- Ti3Ga5 (Pmmm, No. 47): ML-DFT (r2SCAN) B_0 120 GPa
- LiPaI4 (C2/m, No. 12): ML-r2SCAN+rVV10 B_0 15.0 GPa
- NaCuI2 (I-42d): ML-DFT (r2SCAN) B_0 21.9 GPa
- ScNb2FeCu2Be3 (Amm2, No. 38): ML-DFT (r2SCAN) B_0 140 GPa
- Sc42Ni16SnGe8 (P4mm, No. 99): ML-DFT (r2SCAN) B_0 89 GPa
- Sr2Zn4Bi2Sb7 (Cm): ML-r2SCAN+rVV10 B_0 43.2 GPa
- WGa5P3 (Amm2): ML-DFT (r2SCAN) B_0 104 GPa
- V3Zn5CuNi (P-62m, No. 189): ML-DFT (r2SCAN) B_0 129 GPa